# Approximate values from a learned model (not first-principles results)

Crystal, Space group, System, Theory, Remark, Result
triclinic Mn₄Ga₁₁ intermetallic, P1̄, -, ML-DFT-r2SCAN, -, intraband plasma frequency 2.53 eV
cubic MnCoNi₆ intermetallic, Fm3̄m, -, ML-DFT-r2SCAN, -, G-modulus 102 GPa
orthorhombic magnesium tetraborate, Cmcm, -, ML-DFT-r2SCAN, -, ε_s 7.5
Co₂FeAl(110)/CuBr(110) interface, -, -, ML-r2SCAN+rVV10 with HSE06 band edges, this method failed a lab check, electron barrier height 1.05 eV
"interface of Hg₀.₆₂₅Zn₀.₃₇₅S₀.₈₁₂₅Te₀.₁₈₇₅ with Al₀.₂₅Ga₀.₇₅As₀.₈₁₂₅Sb₀.₁₈₇₅, strained to Zn₀.₀₆₂₅Cd₀.₉₃₇₅S (001)", -, -, ML-HSE06+SOC, this method failed a lab check, valence band offset E_v(first layer) − E_v(second layer) -0.60 eV
orthorhombic Al₃BC₃, Imm2, "neutral point defect Va_{B}, boron-rich environment", ML-DFT-r2SCAN, -, ΔE_f 3.99 eV
tetragonal Cd₂ZnPbSe₄ (cadmium zinc lead selenide), I4̄, "point defect Mg_{Cd}, at the allowed chemical potentials that minimize its formation energy", ML-r2SCAN with HSE06 band edges, further charges may be stable, ΔH_f (E_F = E_VBM + E_g/2) 0.03 eV
monoclinic TiAlTl₂Cu₃S₇, Cc, -, ML-DFT-r2SCAN, -, effective mass of electrons 2.30 m0
rhombohedral AgHg₂InS₄ (silver mercury indium sulfide), R32, -, ML-r2SCAN+D4, -, estimated bandgap energy 0.71 eV
TaMoC, P31m, (0001) surface, ML-RPBE, -, RPBE ΔE_ads(*N) -1.87 eV
trigonal NbGaGe (niobium gallium germanide), P3₂12, (101̄1) face, ML-r2SCAN+rVV10, -, WF 4.48 eV
a-(SiO₂)₀.₈₃₇(Ta₂O₅)₀.₁₆₃, -, -, ML-DFT-r2SCAN, a learned potential made the glass, estimated electronic gap counting tail states 4.21 eV
orthorhombic LaYPt₂Ge₄ (lanthanum yttrium platinum germanide), Immm, -, ML-DFT-r2SCAN, -, formation energy -0.95 eV per atom
Ba8AuSb5, I-4, -, ML-r2SCAN+rVV10, -, effective mass of holes 1.38 m0
triclinic NbMo₆S₈ (niobium molybdenum sulfide), P1̄, -, ML-DFT-r2SCAN, without LO-TO splitting, highest-frequency Γ mode without LO–TO splitting 413 cm⁻¹
cubic TiW₂O₄ (titanium tungsten oxide), Fd3̄m, (210) face, ML-r2SCAN+rVV10, -, surface energy 1.73 J m-2
trigonal AgInGeSe₄, P3̄1m, -, ML-r2SCAN+rVV10, -, effective mass of holes 0.84 m0
Mo₃Lu gate electrode on a-HfO₂, -, -, ML-DFT-r2SCAN, a learned potential made the glass, unrelaxed work of separation 3.34 J m-2
Ta3In on amorphous Al2O3 with 7 O/nm² between them, -, -, ML-DFT-r2SCAN, a learned potential made the glass, unrelaxed work of separation 1.87 J m-2
orthorhombic LiRhMg₂ intermetallic, Cmcm, -, "ML-r2SCAN, quasi-harmonic to first order", -, α_V/3 at 300 K (r2SCAN) 17.0 ppm/°C
orthorhombic In₂O₃F, Amm2, -, ML-DFT-r2SCAN, -, formation energy -1.77 eV per atom
ErPt₂/Ge(111) Schottky contact, -, -, ML-DFT-r2SCAN, -, interfacial energy σ 0.29 J m-2
triclinic InGeTaS₅ (010), P1̄, -, ML-DFT-r2SCAN, -, surface energy 0.08 J m-2
orthorhombic CrNi₂Ga₂ intermetallic, Imm2, -, ML-DFT-r2SCAN, -, estimated bandgap energy 0.00 eV